Formula, Space group, Case, Functional, Remark, Result
MgGaAl₄, #58, -, ML-r2SCAN meta-GGA, -, compression modulus 74 GPa
W2NiCu, Pbcm, -, ML-r2SCAN meta-GGA, -, ΔE_f 0.10 eV per atom
Al0.1875Ga0.8125As0.25Sb0.75/In0.625Al0.375As on InP(001), -, -, ML-HSE06+SOC, this method failed a lab check, conduction band discontinuity ΔE_c (positive if higher in In₀.₆₂₅Al₀.₃₇₅As) -0.47 eV
Ni₃AlN(100), #221, -, an ML model of the study of adsorption in HSE06+D4 (starting from r2SCAN+rVV10's structures), -, S adsorption energy (HSE06+D4) -1.87 eV
Y₄Co₂Ag₂Sn₄Ir, #8, -, ML-r2SCAN meta-GGA, -, compression modulus 91 GPa
SrCu9P4, I4/mcm, -, ML-r2SCAN meta-GGA, -, compression modulus 125 GPa
Ti4Ni12MoRh6, Cmcm, (100) surface, ML-r2SCAN meta-GGA, -, surface energy 2.50 J/m^2
Zr₂Mo₆OsC₉, #38, -, ML-r2SCAN meta-GGA, -, predicted E_gap 0.00 eV
Ru₂Si₃, #116, -, ML-r2SCAN meta-GGA, -, high-frequency dielectric constant 20.2
RbRaPO₄(101), #62, from the bulk band edges, ML-r2SCAN meta-GGA, -, ionization potential (IP) 5.29 eV
P4/mmm CoPt(001) on I-42d CuGaSe2(110), -, -, ML-r2SCAN+rVV10, this method failed a lab check, W_sep 2.09 J/m^2
Al₈Fe₂Rh, #12, -, ML-r2SCAN meta-GGA, -, predicted E_gap 0.00 eV
BiIr₂Si₂, #139, -, ML-r2SCAN meta-GGA, -, electron-phonon resistivity at 300 K 20.1 μΩ·cm
"interface of Al₀.₀₆₂₅In₀.₉₃₇₅P with Ga₀.₁₈₇₅In₀.₈₁₂₅As, pseudomorphic on InAs(001)", -, -, ML-HSE06+SOC, this method failed a lab check, conduction band discontinuity ΔE_c (positive if higher in In₀.₈₁₂₅Ga₀.₁₈₇₅As) -0.53 eV
BaCHF₂, #147, -, ML-r2SCAN+rVV10, -, compression modulus 56 GPa
K₂(C₂O₄)₂·7H₂O, #15, -, ML-r2SCAN+rVV10, -, G-modulus 9.5 GPa
Nb₆V₃Sn₄TeS₆, #25, -, ML-r2SCAN+rVV10, without LO-TO splitting, highest phonon wavenumber at q = 0 (without LO–TO splitting) 400 cm^-1
"interface between crystalline Zr₃ScC₄ and ZrO₂, with 4.5 O/nm² at the interface", -, -, ML-r2SCAN meta-GGA, a learned potential made the glass, work of adhesion W_ad for rigid separation 3.95 J/m^2
Fm3̄m Ag(110)/Pmc2₁ AlGaN₂(010) [wurtzite (10-10)], -, -, ML-r2SCAN+rVV10 with HSE06 band edges, this method failed a lab check, n-type SBH 2.24 eV
GaN₀.₇₈O₀.₃₃/1L-MoTe₂ stack, -, -, ML-r2SCAN with hybrid band edges, a learned potential made the glass; this method failed a lab check, conduction band discontinuity ΔE_c (positive if higher in Ga₁O₀.₃₃N₀.₇₈) -0.13 eV
W₄Co₄B₃C, #6, -, ML-DFT (PBEsol), -, compression modulus 356 GPa
Ag(111) on AlN(112̄0), -, -, ML-r2SCAN+rVV10, this method failed a lab check, W_sep 1.19 J/m^2
NaTiO₃(0001), #148, -, ML-r2SCAN+rVV10, -, ionization potential (IP) 4.67 eV
KBi₃O₄Cl₂, #63, -, ML-r2SCAN meta-GGA, -, G-modulus 19.2 GPa